Estimated by a model fitted to DFT

monoclinic HfO2 (P21/c), Lu at a Hf site next to N substituting for O by ML-estimated HSE06 -> energy gain upon Lu_Hf(0) + N_O(+5) → Lu_Hf–N_O(+5) 1.25 eV
silicon, Cu_i-Ni_i complex by estimated HSE06 -> binding energy in the neutral charge state 0.18 eV
3C-SiC, P_Si-Ni_i complex by ML-HSE06 -> complex binding energy, P_Si(+1) + Ni_i(0) → P_Si–Ni_i(+1) 0.06 eV